Estimates for ideal, clean interfaces

cubic RbCaF3 (110) with a FeB-type ZrGe (110) overlayer / estimated r²SCAN+rVV10 (remark: this method failed a lab check: work of separation) / work of separation 1.1 J/m²